Estimates from a network trained on simulations for real and hypothetical materials (not first-principles results):

Compound & Space group & System & Method & Remark & Result \\
\hline
Sc2Se3 (scandium(III) selenide) & C2/m, no. 12 & substitutional dysprosium on the scandium site (DySc), at the chemical potential limit most favorable to the defect & ML-r2SCAN with HSE06 band edges & further charges may be stable & energy of formation for net charge 0 with the electron chemical potential at the VBM 0.1 eV \\
Ag5Se8 & C2/m, no. 12 & - & ML-r2SCAN+rVV10 & - & elastic anisotropy (universal index) 2.3 \\
TiW(110) [bcc (110)] on a Te2SO7(010) substrate & - & - & ML-r2SCAN+rVV10 & - & shortest interatomic distance across the interface 2.0 Å \\
CsUO3Cl & Cmmm & - & ML-r2SCAN+rVV10 shifted to the HSE06 gap & - & predicted absorption onset energy minus bandgap 0.21 eV \\
Rb2GeH2F4 & C2/m & - & ML-DFT (r2SCAN) & - & mean atomic volume 17 Å3/atom \\
Ge5Si3O16 & C2 & - & ML-DFT (r2SCAN) & - & DFT+SOC formation energy -2.2 eV/atom \\
Ag5Au5TiY & P6/mmm, no. 191 & - & ML-DFT (r2SCAN) & - & density of states at the Fermi level 0.48 per eV per atom \\
B6Mo2Sr & C2, no. 5 & - & ML-DFT (r2SCAN) & - & lowest bulk plasmon energy 19 eV \\
AlMg4Sn & P4/mmm, no. 123 & - & ML-DFT (r2SCAN) & - & ratio of bulk modulus to shear modulus 1.6 \\
MgSe & P63/mmc & - & ML-r2SCAN+rVV10 shifted to the HSE06 gap & - & ordinary-ray index of refraction at a wavelength of 589 nm 2.5 \\
La3S2SeSi2Sn & P-1, no. 2 & - & ML-DFT (r2SCAN) & - & LSPR quality factor −ε′/ε″ (λ = 633 nm) 0.0 \\
MgPdP & P21/c & - & ML-DFT (r2SCAN) & - & Young's modulus of elasticity 98 GPa \\
Bi3GeMg2Zn & C2/m, no. 12 & - & ML-r2SCAN+rVV10 & - & ΘD 141 K \\
Cr2MoSc4V & I4/mmm, no. 139 & - & ML-DFT (r2SCAN) & - & reflectivity at the dip wavelength 46 % \\
Ni3Sn4(001)/Sr3Ti2O7(001) stack & - & - & ML-r2SCAN+rVV10 with HSE06 band edges & this method failed a lab check & Schottky barrier height for holes 3.1 eV \\
AgLaTe2 & R-3m & - & ML-r2SCAN+rVV10 and r2SCAN & - & average energy of the polar longitudinal-optic modes 18 meV \\